CeCoSb [Pnma] by ML-r2SCAN → dielectric loss factor ε″ at 633 nm wavelength 17.3
tetragonal Ba2Y2Bi2Se [I4/mmm, #139] by ML-r2SCAN+rVV10 → dielectric loss factor ε″ at 633 nm wavelength 7.9
AuCu3-type YbTl3 by ML-r2SCAN → dielectric loss factor ε″ at 633 nm wavelength 12.0
tetragonal Sr2Zn3InSn4 [P-4m2, #115] by ML-r2SCAN → dielectric loss factor ε″ at 633 nm wavelength 26.0